Properties predicted by machine learning (not calculations).

We ran ML-DFT (r2SCAN) on Ca2Pd4MgGa3 in P-4m2 and found that its spectral reflectance R(λ) at 650 nm is 74.2 %.

We ran ML-DFT (r2SCAN) on orthorhombic cerium platinum germanide (CePtGe2) in Immm and found that its spectral reflectance R(λ) at 650 nm is 49.2 %.

When Dy2IrAu in Fm-3m is calculated with ML-DFT (r2SCAN), the spectral reflectance R(λ) at 650 nm is 48.6 %.

We ran ML-DFT (r2SCAN) on monoclinic Hf-Pt-Rh compound Hf3Pt2Rh in P2/m and found that its spectral reflectance R(λ) at 650 nm is 57.3 %.